Machine-learning estimates, not calculations

{"compound": "InP", "system": "Ga_P–Ga_P complex", "method": "surrogate DFT-HSE06", "E_b (positive = bound) for Fermi level at the conduction band minimum [eV]": -0.23}
{"compound": "InGaZnO4", "space_group": "#10", "system": "La_Ga–Zr_In complex, an ordered alloy", "method": "ML-predicted DFT-HSE06", "E_b (positive = bound) for La_Ga (q = 0) + Zr_In (q = +1) → (La_Ga–Zr_In) (q = +1) [eV]": 0.16}
{"compound": "zinc-blende SiGe", "space_group": "F-43m", "system": "N on Ge's site next to a vacancy of Si, an ordered alloy", "method": "ML-predicted DFT-HSE06", "E_b (positive = bound) for Fermi level at the valence band maximum [eV]": 1.16}
{"compound": "baddeleyite-type HfO2", "system": "W_Hf–Li_i complex", "method": "ML-predicted DFT-HSE06", "E_b (positive = bound) for W_Hf (q = 0) + Li_i (q = +1) → (W_Hf–Li_i) (q = +1) [eV]": 0.15}
{"compound": "GaN", "system": "Be_Ga–Cu_i complex", "method": "estimated DFT-HSE06", "E_b (positive = bound) for Be_Ga (q = -1) + Cu_i (q = +1) → (Be_Ga–Cu_i) (q = 0) [eV]": 1.38}
{"compound": "hexagonal La2O3", "space_group": "#164", "system": "Ba_La–Ni_i complex", "method": "ML-estimated DFT-HSE06", "E_b (positive = bound) for neutral defects [eV]": 2.68}
{"compound": "MgO", "space_group": "Fm-3m", "system": "Fe on Mg's site next to P on Mg's site", "method": "ML-DFT-HSE06", "E_b (positive = bound) for Fe_Mg (q = +1) + P_Mg (q = +3) → (Fe_Mg–P_Mg) (q = +4) [eV]": -0.81}
{"compound": "diamond cubic Si", "space_group": "Fd-3m", "system": "Bi on Si's site next to K on Si's site", "method": "ML-DFT-HSE06", "E_b (positive = bound) for Bi_Si (q = +1) + K_Si (q = -2) → (Bi_Si–K_Si) (q = -1) [eV]": 1.34}
{"compound": "HfZrO4", "space_group": "#7", "system": "As_O–C_Zr complex, an ordered alloy", "method": "ML-DFT-HSE06", "E_b (positive = bound) for Fermi level at the conduction band minimum [eV]": 1.07}
{"compound": "cubic Sc2O3", "space_group": "Ia-3", "system": "Mg on Sc's site next to interstitial Mn", "method": "ML-predicted DFT-HSE06", "E_b (positive = bound) for Mg_Sc (q = -1) + Mn_i (q = +1) → (Mg_Sc–Mn_i) (q = 0) [eV]": 0.7}
{"compound": "tetragonal SrTiO3", "space_group": "#140", "system": "La_Ti–Zn_Sr complex", "method": "ML-DFT-HSE06", "E_b (positive = bound) for Fermi level in the middle of the gap [eV]": 0.4}
{"compound": "diamond (C)", "system": "Be_i–Cl_i complex", "method": "ML-predicted DFT-HSE06", "E_b (positive = bound) for Be_i (q = 0) + Cl_i (q = 0) → (Be_i–Cl_i) (q = 0) [eV]": 2.15}
{"compound": "4H-SiC", "system": "defect pair of a Ti atom occupying a Si lattice site and a vanadium atom occupying a Si lattice site", "method": "estimated DFT-HSE06", "E_b (positive = bound) for neutral defects [eV]": 0.21}
{"compound": "cubic BAs", "space_group": "#216", "system": "As_B–P_B complex", "method": "ML-DFT-HSE06", "E_b (positive = bound) for As_B (q = +1) + P_B (q = +1) → (As_B–P_B) (q = +2) [eV]": 0.07}
{"compound": "rhombohedral perovskite LaAlO3", "system": "defect pair of a B atom occupying an Al lattice site and a vanadium interstitial", "method": "estimated DFT-HSE06", "E_b (positive = bound) for B_Al (q = 0) + vanadium_i (q = -1) → (B_Al–vanadium_i) (q = -1) [eV]": 1.14}
{"compound": "AlN", "system": "Ga_Al–Mn_Al complex", "method": "ML-estimated DFT-HSE06", "E_b (positive = bound) for Ga_Al (q = 0) + Mn_Al (q = +2) → (Ga_Al–Mn_Al) (q = +2) [eV]": -0.01}
{"compound": "quartz-type GeO2", "system": "Cu_Ge–Li_Ge complex", "method": "ML-predicted DFT-HSE06", "E_b (positive = bound) for Fermi level at the host's own trapped hole's level [eV]": 1.69}
{"compound": "ZnO", "system": "Ga_Zn–K_i complex", "method": "ML-predicted DFT-HSE06", "E_b (positive = bound) for Fermi level in the middle of the gap [eV]": -0.5}
{"compound": "corundum (Al2O3)", "system": "Al_O–As_O complex", "method": "ML-DFT-HSE06", "E_b (positive = bound) for Al_O (q = 0) + As_O (q = -1) → (Al_O–As_O) (q = -1) [eV]": 1.75}
{"compound": "cubic CeO2", "system": "Ca_Ce–Cl_O complex", "method": "ML-predicted DFT-HSE06", "E_b (positive = bound) for Ca_Ce (q = 0) + Cl_O (q = +3) → (Ca_Ce–Cl_O) (q = +3) [eV]": 1.06}
{"compound": "CdTe", "system": "C_Te–Y_Cd complex", "method": "ML-estimated DFT-HSE06", "E_b (positive = bound) for C_Te (q = -2) + Y_Cd (q = +1) → (C_Te–Y_Cd) (q = -1) [eV]": 0.92}
{"compound": "cubic Y2O3", "space_group": "Ia-3", "system": "interstitial F next to interstitial Li", "method": "ML-predicted DFT-HSE06", "E_b (positive = bound) for neutral defects [eV]": 4.65}
{"compound": "tungstenite (WS2)", "space_group": "#194", "system": "In_W–La_W complex", "method": "surrogate DFT-HSE06", "E_b (positive = bound) for In_W (q = -1) + La_W (q = -1) → (In_W–La_W) (q = -2) [eV]": 0}
{"compound": "zinc-blende AlAs", "space_group": "F-43m", "system": "Ga on Al's site next to Ta on Al's site", "method": "ML-estimated DFT-HSE06", "E_b (positive = bound) for neutral defects [eV]": 0.07}